crystal	space group	theory	average electron effective mass [m₀]
ZrSiSeS3	Pmn21	ML-r2SCAN+rVV10	1.02